These calculated values have been blurred a little, so none is exact.

For a strontium–titanium defect pair (Sr$_{\mathrm{Hf}}$–Ti$_{\mathrm{Hf}}$) in ordered Hf$_{0.5}$Zr$_{0.5}$O$_2$ (Pc, No. 7, ordered mixed crystal), we find the approximate DFT-r2SCAN metastable E(-/2-) - E$_{VBM}$ to be about 0.4 eV.
Turning to Ta on Sn's site next to a vacancy of O in rutile SnO2 (P42/mnm), the approximate DFT-r2SCAN metastable E(3+/2+) - E$_{VBM}$ amounts to 0.90 eV.
At the approximate PBE0 level, the metastable E(2+/+) - E$_{VBM}$ for a carbon–tantalum defect pair (C$_{\mathrm{O}}$–Ta$_{\mathrm{Zr}}$) in monoclinic zirconium(IV) oxide (P2$_1$/c, No. 14) is about 2.91 eV.
The metastable E(-/2-) - E$_{VBM}$ for a magnesium–tin defect pair (Mg$_{\mathrm{Hf}}$–Sn$_{\mathrm{Hf}}$) in monoclinic hafnium(IV) oxide (P2$_1$/c, No. 14), according to approximate DFT-HSE06, is 0.86 eV.
The approximate DFT-HSE06 data give the metastable E(3-/4-) - E$_{VBM}$ for a germanium–vacancy defect pair (Ge$_{\mathrm{Si}}$–V$_{\mathrm{Si}}$) in beta-trisilicon tetranitride (remark: Ge_Si–v_Si(-4) may not be converged; Ge_Si–v_Si can rearrange into a lower defect) as about 2.88 eV.
For the metastable E(3-/4-) - E$_{VBM}$ for a hafnium vacancy in monoclinic hafnium(IV) oxide (P2$_1$/c, No. 14) (remark: v_Hf(-4) may not be converged), the approximate DFT-HSE06 value is about 1.55 eV.
Question: For a fluorine–oxygen defect pair (F$_{\mathrm{O}}$–O$_{\mathrm{i}}$) in ordered Hf$_{0.5}$Zr$_{0.5}$O$_2$ (Pc, No. 7, ordered mixed crystal) (remark: the host may rearrange around F_O–O_i(+1); the host may rearrange around F_O–O_i(0)), what is the metastable E(+/0) - E$_{VBM}$ in approximate DFT-r2SCAN? Answer: about 1.9 eV.
The metastable E(+/0) - E$_{VBM}$ obtained with approximate DFT-r2SCAN for a sulfur–vacancy defect pair (S$_{\mathrm{P}}$–V$_{\mathrm{P}}$) in zinc-blende gallium monophosphide (remark: the host may rearrange around S_P–v_P(0); S_P–v_P can rearrange into a lower defect) is 0.47 eV.
Within the approximate DFT-r2SCAN approximation, the metastable E(3+/2+) - E$_{VBM}$ for Hf on La's site next to N on O's site in hexagonal La2O3 (P-3m1) takes the value about 0.92 eV.
